# ML estimates for materials that may not exist (not calculations)

Calculations on amorphous Ta2O5-Al2O3 (41 mol% Al2O3, balance Ta2O5) with ML-DFT (r2SCAN) (remark: a learned potential made the glass) yield a ΔEf of -2.99 eV atom⁻¹. With ML-r²SCAN+D3, we obtain for amorphous Se48Ge45Si7 (remark: a learned potential made the glass) a ΔEf of -0.13 eV atom⁻¹. With ML-DFT (r2SCAN), we obtain for amorphous La2O3/SrO-doped SiO2 (16.3 mol% La2O3 and 7 mol% SrO) (remark: a learned potential made the glass) a ΔEf of -3.19 eV atom⁻¹. With ML-r²SCAN+D3, we obtain for amorphous Ge52Se41Si7 (remark: a learned potential made the glass) a ΔEf of -0.08 eV atom⁻¹. With ML-r²SCAN+D3, we obtain for amorphous Te70Sb21Ge9 (remark: a learned potential made the glass) a ΔEf of 0.03 eV atom⁻¹. Calculations on amorphous Se54Sb25Ge21 with ML-r²SCAN+D3 (remark: a learned potential made the glass) yield a ΔEf of -0.14 eV atom⁻¹. With ML-r²SCAN+D3, we obtain for amorphous Se45Sb29Si14Ge12 (remark: a learned potential made the glass) a ΔEf of -0.15 eV atom⁻¹. Calculations on amorphous Ga12As4Te84 with ML-r²SCAN+D3 (remark: a learned potential made the glass) yield a ΔEf of 0.00 eV atom⁻¹. Calculations on amorphous SiO2-Al2O3-ZrO2 (14.6 mol% ZrO2 and 12.4 mol% Al2O3, balance SiO2) with ML-DFT (r2SCAN) (remark: a learned potential made the glass) yield a ΔEf of -3.02 eV atom⁻¹. With ML-DFT (r2SCAN), we obtain for amorphous La2O3/Al2O3-doped SiO2 (4.8 mol% La2O3 and 2.7 mol% Al2O3) (remark: a learned potential made the glass) a ΔEf of -3.00 eV atom⁻¹. With ML-r²SCAN+D3, we obtain for amorphous S68Si23Sb9 (remark: a learned potential made the glass) a ΔEf of -0.49 eV atom⁻¹. Calculations on amorphous S53Se20Si15Ga12 with ML-r²SCAN+D3 (remark: a learned potential made the glass) yield a ΔEf of -0.40 eV atom⁻¹. Calculations on amorphous La0.5Si0.4Ti0.1OxNy (N/(N+O) = 0.22) with ML-DFT (r2SCAN) (remark: a learned potential made the glass) yield a ΔEf of -2.93 eV atom⁻¹. Calculations on amorphous SiO2-La2O3-SrO (29.6 mol% SrO and 18.3 mol% La2O3, balance SiO2) with ML-DFT (r2SCAN) (remark: a learned potential made the glass) yield a ΔEf of -3.32 eV atom⁻¹. Calculations on amorphous Te41S30As15Si14 with ML-r²SCAN+D3 (remark: a learned potential made the glass) yield a ΔEf of -0.17 eV atom⁻¹. Calculations on amorphous As54Se43Ga3 with ML-r²SCAN+D3 (remark: a learned potential made the glass) yield a ΔEf of -0.01 eV atom⁻¹. With ML-r²SCAN+D3, we obtain for amorphous Se57As28Ge10Bi5 (remark: a learned potential made the glass) a ΔEf of -0.09 eV atom⁻¹. Calculations on amorphous La2O3-TeO2-SrO (36.8 mol% SrO and 22.7 mol% La2O3, balance TeO2) with ML-DFT (r2SCAN) (remark: a learned potential made the glass) yield a ΔEf of -2.60 eV atom⁻¹. With ML-DFT (r2SCAN), we obtain for amorphous Y2O3-TiO2-Ta2O5-SiO2 (33.1 mol% Y2O3, 17.3 mol% Ta2O5 and 13.5 mol% SiO2, balance TiO2) (remark: a learned potential made the glass) a ΔEf of -3.28 eV atom⁻¹. Calculations on amorphous Si0.74Sr0.16Ti0.1OxNy (N/(N+O) = 0.07) with ML-DFT (r2SCAN) (remark: a learned potential made the glass) yield a ΔEf of -2.86 eV atom⁻¹. Calculations on amorphous Y0.88Al0.12OxNy (N/(N+O) = 0.19) with ML-DFT (r2SCAN) (remark: a learned potential made the glass) yield a ΔEf of -3.03 eV atom⁻¹. Calculations on amorphous S57Ge24As19 with ML-r²SCAN+D3 (remark: a learned potential made the glass) yield a ΔEf of -0.18 eV atom⁻¹. Calculations on amorphous Al70Si30 oxynitride with 14% N with ML-DFT (r2SCAN) (remark: a learned potential made the glass) yield a ΔEf of -2.76 eV atom⁻¹. Calculations on amorphous Te0.81Sr0.19OxNy (N/(N+O) = 0.35) with ML-DFT (r2SCAN) (remark: a learned potential made the glass) yield a ΔEf of -1.25 eV atom⁻¹. Calculations on amorphous Se61Sb20Ga19 with ML-r²SCAN+D3 (remark: a learned potential made the glass) yield a ΔEf of -0.39 eV atom⁻¹. Calculations on amorphous Sb35S23Si10Te24Se8 with ML-r²SCAN+D3 (remark: a learned potential made the glass) yield a ΔEf of -0.19 eV atom⁻¹. Calculations on amorphous Mg0.49Si0.43La0.08OxNy (N/(N+O) = 0.2) with ML-DFT (r2SCAN) (remark: a learned potential made the glass) yield a ΔEf of -2.60 eV atom⁻¹. Calculations on amorphous Ge22Sb6As7Se47Si18 with ML-r²SCAN+D3 (remark: a learned potential made the glass) yield a ΔEf of -0.17 eV atom⁻¹. With ML-r²SCAN+D3, we obtain for amorphous Ga5Si4Se68Te23 (remark: a learned potential made the glass) a ΔEf of -0.04 eV atom⁻¹. With ML-r²SCAN+D3, we obtain for amorphous Se54As25Sb15Ge6 (remark: a learned potential made the glass) a ΔEf of -0.09 eV atom⁻¹. Calculations on amorphous S52La42Y6 oxide with ML-DFT (r2SCAN) (remark: a learned potential made the glass) yield a ΔEf of -2.89 eV atom⁻¹. With ML-r²SCAN+D3, we obtain for amorphous S39As33Ge22Si6 (remark: a learned potential made the glass) a ΔEf of -0.14 eV atom⁻¹.